Rough figures, taken from calculations and perturbed at random.

[approximate HSE06] The binding energy (positive if they attract) (W_Hf(-1) + v_O(0) → W_Hf–v_O(-1)) for W on Hf's site next to a vacancy of O in monoclinic HfO2 (P21/c) is about 1.15 eV.
For the energy relative to the main interface site (in place of Si, in the second atomic layer of Si0.75Ge0.25) for In in place of Ge or Si at the interface of Si on Si0.75Ge0.25(001) (1.66×10¹⁴ per cm²) (remark: the alloy is an ordered stand-in), the approximate HSE06 value is 0.0 eV.
With the approximate HSE06 functional, the transition level above valence band (+1/-1) for Hf incorporated on the Si sublattice adjacent to O incorporated on the N sublattice (Hf_Si–O_N) in beta-Si3N4 (remark: the host may rearrange around Hf_Si–O_N(-1)) works out to about 3.97 eV.
The approximate HSE06 functional places the binding energy (positive if they attract) (Mg_Al(0) + Ti_Al(+1) → Mg_Al–Ti_Al(+1)) for Mg incorporated on the Al sublattice adjacent to Ti incorporated on the Al sublattice (Mg_Al–Ti_Al) in sapphire (Al2O3) at 0.3 eV.
Approximate r²SCAN+rVV10 with HSE06 band edges puts the hole barrier from the lower sheet into the upper for a bilayer with GaGeTe on top of InSe (remark: this method failed a lab check: barrier for holes) at -0.6 eV.
For the hole barrier from the first layer into the second of the β-Al0.25In0.25Ga1.5O3–β-Ga0.75Al1.25O3 heterointerface, coherently strained to (001)-oriented β-Al0.25Ga1.75O3 (remark: this method failed a lab check: barrier for holes), approximate dielectric-dependent hybrid+SOC yields 0.22 eV.
In the approximate r²SCAN description of F incorporated on the O sublattice adjacent to N incorporated on the O sublattice (F_O–N_O) in zircon-type HfSiO4, the lowest energy found relative to the nearest pair (charge 0, 4.9 Å apart) is about 0.23 eV.
Within the approximate HSE06+SOC approximation, the hole barrier from the first layer into the second for the Al0.375In0.625As–AlSb heterointerface, coherently strained to (001)-oriented GaSb takes the value about -0.30 eV.
Estimated work of separation for hexagonal Co(0001) grown on hexagonal Hf2S(0001) (approximate r²SCAN+rVV10): about 4.19 J/m².
The table lists the approximate HSE06 binding energy (positive if they attract) (between neutral defects) for Li incorporated on the Ga sublattice adjacent to interstitial Li (Li_Ga–Li_i) in hexagonal GaN as 3.9 eV.
Using approximate r²SCAN, we find that the transition level above valence band (+2/0) for N incorporated on the O sublattice (N_O) in bixbyite Sc2O3 is about 0.58 eV.
The approximate r²SCAN segregation energy (from the interior of Si) for substitutional Te on Ge or Si sites at the Ge/Si(110) interface (impurity sheet density 1.59×10¹⁴ cm⁻²) is -0.15 eV.
The approximate PBE0 result for the transition level above valence band (+5/+3) of F incorporated on the O sublattice adjacent to S incorporated on the O sublattice (F_O–S_O) in monoclinic Ga2O3 (remark: the host may rearrange around F_O–S_O(+5); F_O–S_O(+5) may not be converged) is about 1.4 eV.
The short answer is that the approximate dielectric-dependent hybrid+SOC hole barrier from the first layer into the second for β-Al1.5In0.25Ga0.25O3/β-AlIn0.25Ga0.75O3 on β-Al1.5In0.25Ga0.25O3(001) (remark: this method failed a lab check: barrier for holes) is about -0.4 eV.
